Estimates, from a fitted model

Columns: ML-estimated band gap [eV]; ML-estimated formation enthalpy [eV/at.]
Ag$_2$HgGe$_{0.3}$Si$_{0.7}$S$_4$ is 2.06, -0.39
SrCe2Zr3O10 is 3.03, -3.8
Bi$_{0.61}$Tb$_{0.39}$VO$_4$ (I4$_1$/amd, #141) is 2.59, -2.4
LiCl$_{0.85}$S$_{0.15}$ is 5.91, -1.9
Zn$_{0.3}$Al$_{0.7}$Sb$_{0.75}$S$_{0.25}$ is 1.36, -0.42
ReTeSe$_{0.98}$O$_{0.02}$ is 0.75, -0.33
Li6FeI2Cl10 is 2.03, -1.5
Be$_3$Bi$_4$O$_9$ is 2.81, -1.9
SmMn0.95Ti0.05SbO is 0.60, -1.9
Sr0.92Ca0.08B4S7 (Pmn21) is 3.85, -0.9
BaCdS$_2$O$_6$ (Pnma, #62) is 5.03, -1.9
Rb$_2$ZrF$_2$(SeO$_3$)$_2$ is 4.77, -2.2
CuAsSe3 is 1.16, -0.15
Re$_3$Se$_7$I$_7$ is 1.10, -0.20
Na$_2$Hg$_3$(TiS$_4$)$_2$ is 2.09, -0.9
Ga$_2$SnGeO$_6$ is 3.38, -1.9
Cd$_{0.91}$Cu$_{0.09}$S is 2.10, -0.71
Sn$_{0.93}$Co$_{0.07}$O$_2$ (P4$_2$/mnm, #136) is 3.54, -1.9
Sr$_5$Si$_2$Sb$_6$ (Pbam, #55) is 0.65, -0.8
Be2SnO4 (R-3) is 4.85, -2.6
K$_{0.6}$Rb$_{1.4}$ZnO$_2$ is 3.57, -1.6
HCdN is 1.96, 0.05
K3CeN2O8 is 3.46, -1.7
AsSe$_{0.8}$S$_{0.2}$I is 1.75, -0.16